Estimates, from a fitted model

For each compound: ML-estimated band gap [electron volts]; ML-estimated volume per atom [Å³/atom]
C2/m NiSi2(ON)2 3.4 10.9
BaTbCuSe3 1.9 26
lutetium zinc sulfide (Lu₂ZnS₄) 2.7 23
Dy₄GaSbSe₉ 1.5 24
MgAlAsS 2.7 22
AgNaHgGeS4 2.1 23
K4SnPtI12 1.4 41
holmium gadolinium nitride (Ho₀.₈Gd₀.₂N) 1.5 14.6
CaMnSeO 2.6 19.6
Sm₆NiTe₈O₂₆ 3.4 15.1
CsSn1.4Te0.6Br5 2.4 37
sodium copper terbium telluride (Na₀.₅Cu₀.₅TbTe₂) 1.1 29
Na₂TiB₂Rh₂O₉ 1.8 10.5
As₄Ba₃Dy₂S₁₆ 2.5 26
Sr₀.₀₉Ba₂.₉₁Bi₂TeO₉ (P3̄c1, trigonal) 2.3 16.4
P3121 Si0.3Zr0.7O2 5.9 11.5
indium gallium mercury selenide (In₁.₀₁Ga₀.₉₉HgSe₄) (I4̄, tetragonal) 1.7 27
Ge₀.₉Sn₀.₁O₂ 4.4 10.9
Ba₀.₆Eu₀.₄LiSbSe₃ 1.3 27
PrRbGeS₄ 3.2 27
aluminum mercury telluride (Al₂HgTe₄) (I4̄, tetragonal) 1.8 31
Li₂ZrSO₆ 5.5 10.8
sodium cadmium tin selenide (Na₂CdSnSe₄) 2.1 27
potassium gadolinium selenide (KGdSe₂) 3.1 29
LaTaAlV3O13 2.7 14.1
B₃Rb 2.2 15.1
Zn₅AgAsSe₇S 1.7 23
Mn0.67Zn0.33SiN2 3.7 10.8
CuGd(NbS₃)₂ 0.9 19.1
EuNd2Se4 1.5 27
Ge2SbO2Br3 2.9 27
LiSe₂O 1.9 18.7